In place of calculations or measurements, all entries below give a machine-learned model's estimate of what the named method would yield. Some random noise has been added.

At the estimated r2SCAN level, the relaxed work of adhesion for Ru(0001) in contact with ZrO2(-111) (baddeleyite structure) across an interface containing a sheet density of 1.1e15 Al atoms per cm² (remark: not checked against measurements) is about 1.6 J/m².
With the estimated HSE06 functional, the defect-defect binding energy for the nearest-neighbour configuration of La occupying one Ga site and an extra N atom between lattice sites in GaSb (F-43m) (remark: all defects neutral) works out to about 2.2 eV.
In this work, the binding energy (separated minus paired, all defects neutral) for substitutional Ti on the Ca site and Sr at a site normally held by Ca side by side in fluorite CaF2 at the estimated HSE06 level is 1.14 eV.
Applied to Co occupying one Ge site in the first coordination shell of a single Ni atom replacing Si in SiGe, ordered as zinc blende (the real alloy is random), estimated HSE06 gives the neutral-pair binding energy as about 0.1 eV.
Within the estimated HSE06 approximation, the pair dissociation energy (energy needed to split the neutral pair into isolated neutral defects) for the Ba-on-Mo substitution paired with one Bi atom in place of a host S atom at nearest-neighbour distance in bulk 2H-MoS2 takes the value 0.6 eV.
The estimated HSE06 defect-defect binding energy for InGaAs2 with a vacancy left by a missing Ga atom sitting right next to the Au-on-In substitution (remark: all defects neutral) is 0.1 eV.
With estimated r2SCAN, the interface segregation energy for substitutional Be placed at the Tl-on-SiGe(110) interface (remark: an idealized interface) is -0.44 eV.
For the work of separation after relaxation of the Ni(111)-on-spinel-type MgGa2O4(001) interface carrying S at a dose of 6.5e14 cm^-2 (remark: not checked against measurements), estimated r2SCAN yields about 0.03 J/m2.
Going by estimated HSE06, the pair binding strength (energy by which the neutral pair lies below its separate neutral constituents) for Ge substituting for Ti directly beside C on the O sublattice in rutile TiO2 should be -0.9 eV.
Based on estimated HSE06, the defect-pair binding energy (all species neutral, positive for attraction) for Zn substituting for Si and substitutional Bi on neighbouring sites in Si is estimated at 1.81 eV.
For a complex of one vacancy and three Te on adjoining lattice sites in Si after capturing Pd at an interstitial site (remark: all defects neutral), the binding energy of the added interstitial at the estimated HSE06 level of theory is 1.44 eV.
Within the estimated r2SCAN approximation, the segregation energy (minimum dopant energy over interface sites minus its energy within the semiconductor) for Be occupying one Si site at the interface of amorphous Tb2O3 on Si(001) (remark: an idealized interface; a learned potential made the glass) takes the value -2.13 eV.
In this work, the relaxed separation work for Au(111) in contact with B-ended rhenium diboride-type ReB2(0001) across an interface containing 0.71 ML of S (remark: this method has passed no lab check, and failed one on pairs that react) at the estimated r2SCAN+rVV10 level is 0.9 J/m².
Estimated r2SCAN | a film of Cu(001) on TaN(110) (rock salt structure) with 4.9 atoms/nm² of B at the interface (remark: not checked against measurements) | relaxed separation work | about 3.39 J/m2
